Provenance: each value below was estimated by a machine-learned model emulating the named method, and none was calculated or measured. Some random noise has been added.

Based on surrogate r2SCAN+rVV10, the impurity-modified work of separation for the Cu(111)/Zr-ended aluminium diboride-type ZrB2(0001) boundary decorated with 11.5 N atoms per square nanometre (remark: this method has passed no lab check, and failed one on pairs that react) is estimated at 2.7 J/m2.
Question: For the Sc_i defect and Se substituting for Si side by side in SiGe, ordered as zinc blende (the real alloy is random), what is the neutral-pair binding energy in surrogate HSE06? Answer: 1.51 eV.
Turning to a pair of adjacent defects in BeO (P63mc) comprising the Be vacancy and substitutional Bi on the Be site, the surrogate HSE06 pair stabilization energy (energy saved by combining two neutral defects into a neutral complex) amounts to 8.02 eV.
In the surrogate HSE06 description of interstitial Zr added to the Ga3V cluster in Si, the neutral-interstitial binding energy is 2.0 eV.
At the surrogate HSE06 level, the binding energy (energy released when two neutral defects form a neutral pair) for the first-neighbour pair formed by the Au_Si substitutional defect and Pd at an interstitial site in silicon is 1.3 eV.
If surrogate HSE06 is used for the Al_Cu substitutional defect with Ga on the Cu sublattice as its nearest neighbour in cuprite Cu2O, the resulting neutral-pair binding energy (positive when the pair is more stable than its separate neutral parts) is 1.9 eV.
Q: What is the surrogate r2SCAN separation energy per unit area (after relaxation, impurity kept on the side that minimizes the energy) for Ru(0001) on O-ended delafossite-type PdCoO2(0001) with H impurities at 1.3e15 cm⁻² where the two meet (remark: not checked against measurements)? A: about 1.0 J/m2.
